crystal & symmetry & case & theory & frequency below which heat is carried (90%) [cm-1] \\
\hline
Cu$_2$BePbS$_4$ & I$\bar{4}$2m, #121 & 300 K & ML-r²SCAN & 102 \\
MnCa$_2$As$_2$(PO$_4$)$_6$ & R$\bar{3}$, #148 & 300 K & ML-r2SCAN+U & 235 \\
Mn$_3$Fe$_6$O$_{14}$ & I$\bar{4}$, #82 & 300 K & ML-r2SCAN+U & 171 \\
Sr2Se3O8 & P-1 & at 300 K & ML-r2SCAN+U & 120 \\
ordered MgTe$_{0.75}$S$_{0.25}$ & Pm$\bar{3}$m, #221 & 300 K & ML-r²SCAN & 108 \\
Y2TiMn2NbO9 & P21 & at 300 K & ML-r2SCAN+U & 177 \\
Ag1 O4 Si1 Yb1 & Pnma, #62 & T = 300 K & ML-r²SCAN & 178 \\
Ba$_3$Ga$_3$TaSi$_2$O$_{14}$ & P321, #150 & 300 K & ML-r²SCAN & 145 \\